Estimates for ideal, clean interfaces

TmTl(111) [Pm-3m] on zirconium ditelluride (0001) [P-3m1]; ML-r2SCAN+rVV10; ideal work of separation: 1.35 J m-2
ditellurium pentoxide (001) [P2$_1$] on strontium metaantimonate (10-11) [P-31m]; ML-r2SCAN+rVV10; ideal work of separation: 0.94 J m-2
Ru$_2$Si(010) [Pnma] on Nb$_3$Te(110) [Pm-3n]; ML-r2SCAN+rVV10; ideal work of separation: 5.01 J m-2
Y$_4$C$_5$(010) [Pbam] on hafnium dihydride (112) [I4/mmm]; ML-r2SCAN+rVV10; ideal work of separation: 3.09 J m-2